Surrogate-model predictions

When Pm-3m CsAu(100) on P-4m2 Si3Ge(210) [diamond structure (310)] is calculated with ML-predicted r2SCAN+rVV10, the ideal work of separation is 1.38 J/m2. We ran ML-predicted r2SCAN+rVV10 on FeAs2(010) [Pnnm] on BaZnO2(0001) [P3121] and found that its ideal work of separation is 0.94 J/m2. We ran ML-predicted r2SCAN+rVV10 on HgCdO2(11-1) [C2/m] on CdTe(110) [F-43m] and found that its ideal work of separation is 0.74 J/m2. We ran ML-predicted r2SCAN+rVV10 on Cu2CdSiTe4(001) [I-42m] on SmSF(001) [P4/nmm] and found that its ideal work of separation is 0.41 J/m2. When AgGaS2(101) [I-42d] on CsPbBr3(100) [Pm-3m] is calculated with ML-predicted r2SCAN+rVV10, the ideal work of separation is 0.45 J/m2. When Mo(100) [Im-3m] on Nb3Sn(111) [Pm-3n] is calculated with ML-predicted r2SCAN+rVV10, the ideal work of separation is 4.71 J/m2. We ran ML-predicted r2SCAN+rVV10 on P4/mmm SrNb4O6(001) on I4/mmm Sr4P2O(001) (remark: this method failed a lab check: work of separation) and found that its ideal work of separation is 1.56 J/m2. When the Sb(0001)–TaN(110) (rock salt structure) interface is calculated with ML-predicted r2SCAN+rVV10 (remark: this method has passed no lab check, and failed one on pairs that react), the ideal work of separation is 1.54 J/m2. We ran ML-predicted r2SCAN+rVV10 on FeNi3(111) [Pm-3m] on TiSi2(010) [Cmcm] and found that its ideal work of separation is 4.37 J/m2. We ran ML-predicted r2SCAN+rVV10 on P42/n Nb3Si(110) on Ima2 Ca2Al2O5(010) (remark: this method failed a lab check: work of separation) and found that its ideal work of separation is 2.36 J/m2. When Ti5Te4(110) [I4/m] on V6Si5(010) [Ibam] is calculated with ML-predicted r2SCAN+rVV10, the ideal work of separation is 1.58 J/m2. When Mo5Si3(110) [I4/mcm] on LaPd3(110) [Pm-3m] is calculated with ML-predicted r2SCAN+rVV10, the ideal work of separation is 3.44 J/m2. We ran ML-predicted r2SCAN+rVV10 on Fm-3m NiSi2(111) on P63/mmc Tl(10-11) and found that its ideal work of separation is 1.2 J/m2. We ran ML-predicted r2SCAN+rVV10 on P4/mbm YB4(001) on R-3m GaGeTe(0001) (remark: this method failed a lab check: work of separation) and found that its ideal work of separation is 1.08 J/m2. When Ti3O(0001) [P-31c] on ErMg(111) [Pm-3m] is calculated with ML-predicted r2SCAN+rVV10, the ideal work of separation is 3.29 J/m2. We ran ML-predicted r2SCAN+rVV10 on PrHg(100) [Pm-3m] on YRh2(100) [Fd-3m] and found that its ideal work of separation is 3.61 J/m2.